Machine-learning estimates, not calculations

[ML-HSE06] silicon, nearest-neighbor pair of a Co_i interstitial and Pd replacing a Si atom (remark: shallow levels aren't counted): transition level above valence band (0/-1) = 0.89 eV
[ML-HSE06] β-carborundum, complex formed by a vanadium dopant on a C site and a Li interstitial defect (remark: shallow levels aren't counted): transition level above valence band (+2/+1) = 1.36 eV
[estimated HSE06] β-Si3N4, Ta_Si substitution beside substitutional Hf on the Si sublattice (remark: shallow levels aren't counted): E(-1/-2) − E_VBM = 4.9 eV
[ML-HSE06] o-HfO2 in Pca21, B on Hf's site next to In on Hf's site (remark: shallow levels aren't counted): energy of the +1/0 transition above the valence band top = 0.78 eV
[ML-HSE06] InGaZnO4 in P2/m, P_O-V_Zn complex, an ordered alloy (remark: shallow levels aren't counted): thermodynamic -1/-2 level above the valence band = 2.93 eV
[ML-predicted HSE06] wurtzite BeO, interstitial H next to interstitial N (remark: shallow levels aren't counted): E(+1/0) − E_VBM = 1.92 eV
[ML-predicted HSE06] alpha-Al2O3, single F interstitial next to a single Ca atom replacing Al (remark: shallow levels aren't counted): location of ε(+2/+1) above the valence band edge = 0.26 eV
[ML-predicted HSE06] wurtzite AlN in P63mc, single Si atom replacing Al next to the Sb-on-Al substitution (remark: shallow levels aren't counted): thermodynamic charge transition level (+3/+1) from the valence band = 2.95 eV